C16H12N8O2 (P-1)
functional: ML-r2SCAN + SOC
spin-splitting energy ΔE (CB): 0.0 meV

Ag₂Nb₄O₁₁ (R3c)
functional: ML-r2SCAN + SOC
spin-splitting energy ΔE (CB): 15.7 meV

CsLiGa₂H₈ (R-3)
functional: ML-r2SCAN + SOC
spin-splitting energy ΔE (CB): 0.0 meV

Sr₂TiZrO₆ (Fm-3m)
functional: ML-r2SCAN + SOC
spin-splitting energy ΔE (CB): 0.0 meV

Bi₂MnSnS₆ (Pmn2₁)
functional: ML-r2SCAN + SOC
spin-splitting energy ΔE (CB): 36.1 meV

CdGe₄Bi₂Te₈O₁₂ (Pbcn)
functional: ML-r2SCAN + SOC
spin-splitting energy ΔE (CB): 0.0 meV

Bi4OS5 (C2/m)
functional: ML-r2SCAN + SOC
spin-splitting energy ΔE (CB): 0.0 meV

Tl₂ZnSnS₄ (I-42m)
functional: ML-r2SCAN + SOC
spin-splitting energy ΔE (CB): 0.1 meV

TlNaIF₇ (P-1)
functional: ML-r2SCAN + SOC
spin-splitting energy ΔE (CB): 0.0 meV

Ac₃YSc₄O₁₂ (Pm)
functional: ML-r2SCAN + SOC
spin-splitting energy ΔE (CB): 0.1 meV

Ca₂BeP₂ (Cmc2₁)
functional: ML-r2SCAN + SOC
spin-splitting energy ΔE (CB): 0.0 meV

BaAgTiS₃ (Cmcm)
functional: ML-r2SCAN + SOC
spin-splitting energy ΔE (CB): 0.0 meV

NbP₄S₄Cl₅ (P-1)
functional: ML-r2SCAN + SOC
spin-splitting energy ΔE (CB): 0.0 meV

Cs₂KIrCl₆ (Fm-3m)
functional: ML-r2SCAN + SOC
spin-splitting energy ΔE (CB): 0.0 meV

Li₅AuO₄ (C2/m)
functional: ML-r2SCAN + SOC
spin-splitting energy ΔE (CB): 0.0 meV

FrK2InF6 (R-3)
functional: ML-r2SCAN + SOC
spin-splitting energy ΔE (CB): 0.0 meV

Ba₂NbN₃ (C2)
functional: ML-r2SCAN + SOC
spin-splitting energy ΔE (CB): 0.4 meV

C₁₂H₉F₃N₂Sn (P-1)
functional: ML-r2SCAN + SOC
spin-splitting energy ΔE (CB): 0.0 meV

C₁₂H₁₂I₂O₅ (P-1)
functional: ML-r2SCAN + SOC
spin-splitting energy ΔE (CB): 0.0 meV

C₁₅H₁₆ClN₃S₄ (P-1)
functional: ML-r2SCAN + SOC
spin-splitting energy ΔE (CB): 0.0 meV

CsAg₅S₃ (P4₂/mnm)
functional: ML-r2SCAN + SOC
spin-splitting energy ΔE (CB): 0.0 meV

C₉H₁₆O₅Ge₂ (P2₁)
functional: ML-r2SCAN + SOC
spin-splitting energy ΔE (CB): 0.0 meV

BaSr₂OsO₆(O₂) (P2/m)
functional: ML-r2SCAN + SOC
spin-splitting energy ΔE (CB): 0.0 meV

LiPCl₆ (R-3m)
functional: ML-r2SCAN + SOC
spin-splitting energy ΔE (CB): 0.0 meV